Pd2Zn3 [C2/m, #12]
functional: ML-r²SCAN
Im ε_inter at ħω = 1 eV: 24